Estimates, from a fitted model

# ML-estimated band-gap energy [eV]; ML-estimated volume per atom [Å³/atom]
KFeMo2O8: 2.23 16.4
Si(SnSe2)2: 1.57 27
Ba2ZnTeS6 (C2/m, no. 12): 2.21 26
KEuSeS4 (P21): 1.58 26
TiBeCd5O8: 2.84 12.3
BaHfSe3: 1.36 28
InSb0.14As0.86: 0.25 29
Li2BeSnSe4: 2.25 23